{"compound": "Ca₃La₉Ta₁₆Ir₈(0001) surface", "space_group": "P6₃/mmc, #194", "method": "ML-r²SCAN+rVV10", "work function [eV]": 2.68}
{"compound": "LiAlH₄", "space_group": "Pnma, #62", "system": "Si-on-Al substitution", "method": "ML-DD-RSH-CAM", "remark": "further charges may be stable", "transition level above valence band (+1/0) [eV]": 5.65}
{"compound": "GeSe₂", "space_group": "P2₁/c, #14", "system": "interstitial Ge", "method": "ML-hybrid DFT (HSE06)", "remark": "further charges may be stable", "transition level above valence band (0/-1) [eV]": 1.96}
{"compound": "RbNaSnO₃", "space_group": "C2/c, #15", "method": "ML-DFT (r2SCAN)", "hole mass [m_e]": 3.7}
{"compound": "K3Mg2H7", "space_group": "I4/mmm", "method": "ML-DFT (r2SCAN)", "hole mass [m_e]": 1.40}
{"compound": "Hf₅Si₃/Si(111), with interfacial P", "method": "ML-r²SCAN with HSE06 band edges", "remark": "this method failed a lab check", "electron barrier [eV]": 0.41}
{"compound": "CaFe₃Se₄O₄(001) surface", "space_group": "Pmm2, #25", "system": "from the bulk band edges", "method": "ML-hybrid DFT (HSE06)", "ionization energy [eV]": 5.72}
{"compound": "Ge in Cu at 450 K", "method": "ML-DFT (r2SCAN)", "free energy of segregation to grain boundaries [eV]": -0.40}
{"compound": "Mg₃BeZnSe₂S₃", "space_group": "P2/c, #13", "method": "ML-hybrid DFT (HSE06)", "estimated band gap [eV]": 3.52}
{"compound": "amorphous Te₀.₃₉Si₀.₂₂Nb₀.₂₁B₀.₁₈O₀.₉₆₆N₀.₆₉₉", "method": "ML-DFT (r2SCAN)", "remark": "a learned potential made the glass", "static dielectric constant": 15.7}
{"compound": "La6AuGa5", "space_group": "Cmmm", "method": "ML-DFT (r2SCAN)", "shear modulus [GPa]": 23.9}
{"compound": "Ti₃MoAu", "space_group": "Cmcm, #63", "system": "Mo vacancy hopping, path: the easiest", "method": "ML-r²SCAN on a learned potential's paths", "migration barrier [eV]": 2.03}
{"compound": "amorphous Ga₉Ge₂S₈₉", "method": "ML-r²SCAN+D3", "remark": "a learned potential made the glass", "estimated gap without tail states [eV]": 1.97}
{"compound": "Ba₂Bi₂O₅(100)/SnSe(100) [Pnma] heterojunction", "method": "ML-r²SCAN+rVV10 with HSE06 band edges", "valence offset (film less substrate) [eV]": -1.76}
{"compound": "amorphous Ge₃Se₉₇", "method": "ML-r²SCAN with HSE06's shift", "remark": "a learned potential made the glass; this method failed a lab check", "estimated Tauc gap [eV]": 1.50}
{"compound": "1L-BiOCl in contact with Ti(0001)", "method": "ML-r²SCAN+rVV10 with HSE06 band edges", "remark": "this method failed a lab check", "electron barrier [eV]": 0.70}
{"compound": "a-Si₂Sc₂O₇ deposited on InGaAs₂", "method": "ML-r²SCAN with hybrid band edges", "remark": "a learned potential made the glass; this method failed a lab check", "electron barrier [eV]": 3.68}
{"compound": "Ca₄AlSn₃", "space_group": "I4/mcm, #140", "method": "ML-DFT (r2SCAN)", "formation energy [eV/atom]": -0.67}
{"compound": "Tl₂Ge₂Se₃(110) surface", "space_group": "C2/c, #15", "method": "ML-r²SCAN+rVV10", "ionization energy [eV]": 4.50}
{"compound": "Be₃Ir/a-SiO₂ interface", "method": "ML-DFT (r2SCAN)", "remark": "a learned potential made the glass", "unrelaxed work of separation [J/m²]": 2.39}
{"compound": "1L-WSe₂ in contact with W(110)", "method": "ML-r²SCAN+rVV10", "unrelaxed work of separation [J/m²]": 1.26}
{"compound": "Li₂Cu", "space_group": "Fmmm, #69", "method": "ML-DFT (r2SCAN)", "estimated band gap [eV]": 0.00}
{"compound": "FeTiN₂(101̄4) surface", "space_group": "R3̄m, #166", "method": "ML-RPBE", "adsorption energy of CO by RPBE [eV]": -0.55}
{"compound": "V₃C(001) surface", "space_group": "I4̄, #82", "method": "ML-DFT (r2SCAN)", "work function [eV]": 4.12}
{"compound": "amorphous B55Si45 oxynitride with 50% N", "method": "ML-DFT (r2SCAN)", "remark": "a learned potential made the glass", "static dielectric constant": 4.95}
{"compound": "Ca₂GdTaO₆(311̄) surface", "space_group": "C2/m, #12", "system": "from the bulk band edges", "method": "ML-hybrid DFT (HSE06)", "ionization energy [eV]": 6.98}
{"compound": "1L-GaSe in contact with As(0001)", "method": "ML-r²SCAN+rVV10 with HSE06 band edges", "remark": "this method failed a lab check", "electron barrier [eV]": 0.97}
{"compound": "La₈RuAg₂C", "space_group": "I4₁/amd, #141", "method": "ML-DFT (r2SCAN)", "shear modulus [GPa]": 15.5}
{"compound": "Ti2SnO6", "space_group": "Pbcn", "system": "(001) surface", "method": "an ML model of the study of adsorption in HSE06 (starting from r²SCAN's structures)", "adsorption energy of H2O by HSE06 [eV]": -0.93}
{"compound": "Co5O8", "space_group": "C2/m", "method": "ML-r²SCAN+U", "remark": "without LO-TO splitting", "highest zone-center phonon frequency [cm-1]": 712}
{"compound": "PtAlTaO6", "space_group": "P42nm", "method": "ML-hybrid DFT (HSE06)", "electronic permittivity": 5.10}